Surrogate-model predictions

compound; symmetry; system; method; result
2H-WS2; P63/mmc; Ca atom occupying a W site next to an extra, interstitial Be atom; estimated HSE06; complex binding energy with E_F at the conduction band's bottom 1.17 eV
monoclinic HfO2; -; B at a Hf site paired with Zr replacing a Hf atom; ML-estimated HSE06; defect-pair binding energy for B_Hf(0) + Zr_Hf(0) → B_Hf–Zr_Hf(0) 0.05 eV
wurtzite ZnO; P63mc; 1NN complex of a single Mn atom replacing Zn with a single Al atom replacing Zn; estimated HSE06; binding energy associated with Al_Zn(+1) + Mn_Zn(+1) → Al_Zn–Mn_Zn(+2) -0.42 eV
silicon; -; Sb at a site normally held by Si in the first coordination shell of interstitial Cr; ML-HSE06; binding energy (positive if they attract) (Fermi level at the conduction band's bottom) 0.08 eV
wurtzite AlN; -; Mn_Al-Sn_Al pair; ML-estimated HSE06; binding energy (positive if they attract) (Fermi level at mid-gap) 0.61 eV
α-SnO; P4/nmm; Mg on Sn's site next to interstitial Cl; ML-predicted HSE06; pair binding energy for a Fermi level at mid-gap 0.8 eV
GaSb-I; -; 1NN complex of the Li interstitial with Zn at a site normally held by Ga; estimated HSE06; binding energy (positive if they attract) (Zn_Ga(-1) + Li_i(+1) → Zn_Ga–Li_i(0)) 0.32 eV
germanium; -; bismuth on the germanium site paired with a Li_i interstitial; estimated HSE06; stabilization energy of the pair in Bi_Ge(+1) + Li_i(+1) → Bi_Ge–Li_i(+2) -0.28 eV
diamond (C); -; interstitial Li next to interstitial Na; ML-predicted HSE06; pair binding energy at total charge 0 2.72 eV
θ-Al2O3; -; Cr interstitial next to interstitial Li; surrogate HSE06; binding energy (positive if they attract) (Cr_i(+3) + Li_i(+1) → Cr_i–Li_i(+4)) -1.2 eV
monoclinic Ga2O3; -; interstitial Ga next to interstitial Na; ML-estimated HSE06; pair binding energy at total charge +2 -0.18 eV
hexagonal La2O3; P-3m1; first-neighbour pair formed by Ge occupying one La site and Re occupying one La site; estimated HSE06; binding energy (positive if they attract) (Ge_La(+1) + Re_La(+1) → Ge_La–Re_La(+2)) 0.4 eV
bixbyite Sc2O3; -; Cl at a site normally held by O immediately neighbouring interstitial Li; surrogate HSE06; energy lowering upon pairing, Cl_O(-1) + Li_i(+1) → Cl_O–Li_i(0) 0.65 eV
Hf0.5Zr0.5O2 in hafnia's polar orthorhombic form, with Hf and Zr in alternate (001) planes; -; Ta at a site normally held by Zr and one Al atom in place of a host Hf atom on neighbouring sites; estimated HSE06; charge-conserving binding energy for Al_Hf(-1) + Ta_Zr(-4) → Al_Hf–Ta_Zr(-5) -0.22 eV
wurtzite BeO; -; I_O-Si_Be pair; ML-predicted HSE06; binding energy (positive if they attract) (Fermi level at mid-gap) -1.37 eV
CaF2; Fm-3m; Al on Ca's site next to In on Ca's site; estimated HSE06; binding energy of the complex formed via Al_Ca(+1) + In_Ca(-1) → Al_Ca–In_Ca(0) 1.15 eV